# Predictions of a model fitted to DFT

Formula; Symmetry; Case; Theory; Heat-capacity-weighted anharmonic linewidth-to-frequency ratio in percent
Na3P7 (trisodium heptaphosphide); P212121, no. 19; at 300 kelvin; ML-r²SCAN; 5.17
SrI2·H2O; Pnma, no. 62; at 300 kelvin; ML-r²SCAN; 7.18
Ba3Zr2Zn3O10; R-3c, no. 167; at 300 kelvin; ML-r²SCAN; 3.78
CuHfTeO6; C2/c; at 300 K; ML-r²SCAN; 2.16